crystal  space group  method  shear modulus G [GPa]
SnSr₂S₄  Fddd, orthorhombic  ML-DFT-r2SCAN  15.5
Re₉Cr₃V₄Lu₈  P4̄3m, cubic  ML-DFT-r2SCAN  61